Neural-network predictions for materials that may not exist

Calculations on Pd3Ru4As4 (P-6m2) with ML-r²SCAN yield a plasma energy ħω_p of 3.26 eV.

Calculations on In3Nb12Ta (Pmmm, orthorhombic) with ML-r²SCAN yield a plasma energy ħω_p of 2.69 eV.

With ML-r²SCAN, we obtain for InFe2Ca8 (Imm2, orthorhombic) a plasma energy ħω_p of 1.63 eV.

With ML-r²SCAN, we obtain for Ni8Cu3Sc3Mg2 (F-43m, cubic) a plasma energy ħω_p of 3.33 eV.

With ML-r²SCAN, we obtain for CaAlB4 (Pbcn) a plasma energy ħω_p of 3.76 eV.

Calculations on CeIr3B (Cm) with ML-r²SCAN yield a plasma energy ħω_p of 2.15 eV.

Calculations on Pt2Rh3Nb4 (C2/m, monoclinic) with ML-r²SCAN yield a plasma energy ħω_p of 4.06 eV.

With ML-r²SCAN, we obtain for AlZnIr (P4/nmm, tetragonal) a plasma energy ħω_p of 4.48 eV.

Calculations on ZnZrHf2 (P2/m, monoclinic) with ML-r²SCAN yield a plasma energy ħω_p of 3.06 eV.

Calculations on AuPd5GaHf (R-3m, rhombohedral) with ML-r²SCAN yield a plasma energy ħω_p of 3.95 eV.

With ML-r²SCAN, we obtain for Bi4RhSc (P4/mmm, tetragonal) a r2SCAN plasma frequency of 4.24 eV.

With ML-r²SCAN, we obtain for TmTi4Al8 (I4/mmm) a plasma energy ħω_p of 2.80 eV.

Calculations on Y4Mg3Bi (R-3m) with ML-r²SCAN yield a plasma energy ħω_p of 2.58 eV.

With ML-r²SCAN, we obtain for Ga7NiLa2 (P4mm, tetragonal) a plasma energy ħω_p of 3.32 eV.

With ML-r²SCAN, we obtain for Ga2IrTi6 (P-62m, hexagonal) a plasma energy ħω_p of 2.38 eV.

With ML-r²SCAN, we obtain for Sr6As2P (Imm2, orthorhombic) a plasma energy ħω_p of 1.09 eV.

Calculations on Mn4Rh5Zr2 (C2/c, monoclinic) with ML-r²SCAN yield a plasma energy ħω_p of 2.36 eV.

Calculations on Zn4Nb3Sc3Tb4 (P-1, triclinic) with ML-r²SCAN yield a plasma energy ħω_p of 1.83 eV.

Calculations on Rh8RuFe6GaAl (Pm, monoclinic) with ML-r²SCAN yield a plasma energy ħω_p of 3.32 eV.

With ML-r²SCAN, we obtain for Mn3W (Cmcm, orthorhombic) a plasma energy ħω_p of 2.76 eV.

Calculations on EuVNiBi2Se7 (P2/m) with ML-r2SCAN+rVV10 yield a plasma energy ħω_p of 1.11 eV.

With ML-r²SCAN, we obtain for Ce5Ge3C (P63/mcm, hexagonal) a plasma energy ħω_p of 1.05 eV.

With ML-r²SCAN, we obtain for Pd7CuSi2 (I4/mmm) a plasma energy ħω_p of 4.84 eV.

With ML-r²SCAN, we obtain for Pd3Pt4Ca2 (Cmce, orthorhombic) a plasma energy ħω_p of 3.49 eV.